# Values estimated by a neural network for possibly hypothetical materials (not simulated directly)

We ran ML-r2SCAN+rVV10 with HSE06 band edges on monolayer WS2 on Ir(100) (remark: this method failed a lab check) and found that its Schottky barrier to the conduction band is 0.94 eV.

When copper (111)/tin monosulfide monolayer is calculated with ML-r2SCAN+rVV10 with HSE06 band edges (remark: this method failed a lab check), the Schottky barrier to the conduction band is 0.90 eV.

We ran ML-r2SCAN+rVV10 with HSE06 band edges on Ta2Se/antimony telluride monolayer (remark: this method failed a lab check) and found that its Schottky barrier to the conduction band is -0.25 eV.

We ran ML-r2SCAN+rVV10 with HSE06 band edges on niobium carbide (100)/phosphorene monolayer (remark: this method failed a lab check) and found that its Schottky barrier to the conduction band is 0.17 eV.